Surrogate-model predictions

crystal; functional; remark; result
Os(0001)–rhombohedral perovskite-type LaAlO₃(11−20) interface; estimated r²SCAN+rVV10; this method failed a lab check: a work of adhesion's change between two substrates; ideal work of separation (W_sep) 1.54 J m⁻²
rhombohedral NaTmS₂(0001) grown on cubic CsPbF₃(110); estimated r²SCAN+rVV10; -; separation work 0.42 J m⁻²